These calculated values have been blurred a little, so none is exact

Formula & Case & Theory & Remark & Result \\
\hline
4H-SiC & complex of a single Cl atom replacing C and Al substituting for Si at nearest-neighbour separation & approximate HSE06 & - & binding energy (positive if they attract) (Fermi level at the valence band's top) 1.95 eV \\
LiTaO3 & interstitial Zr carrying total charge +4, rhombohedral & approximate r2SCAN & The r2SCAN search in the smaller supercell gave a path whose top lies 0.2 eV above this path's highest saddle in that same cell; In r2SCAN the search met a form with two or more host atoms on other elements' sites, 1.7 eV under the path's top & rate-limiting migration barrier (in all three dimensions) 3.79 eV \\